Estimates, from a fitted model

Table. ML-estimated direct gap [eV].
AgSb2Br7 2.6
Hg2SiO4 3.1
GeSe0.38S0.62 1.4
SrHoAgTe3 1.5
GaCrP3 1.1
Ag2Nb3.88V0.12O11 (R3c, #161) 3.1
LiCuGa2S4 3.2
Fe2GeO5 2.7
Pr0.2Sm0.8N 1.2
Cd0.08Mg1.92Si 1.5
LaCd2C2 1.6
PtAgSe4Si 1.4
EuAl2SnAs4 1.3
K4EuF6 3.9
Sr3I2O2 4.8
KTmO2 6.2
Sb3NO9 3.8
SrYCuSe3 2.3
Li2.3P0.2Se0.8 3.4
Si0.026Ge0.966Sn0.002In0.006 0.9
Cs2AgBiI5Br 2.1
cesium selenide (Fm-3m, #225) 3.1
Cu0.9Ag0.1In5S8 1.6
Cs2AgBiBr5.34I0.66 (Fm-3m) 2.5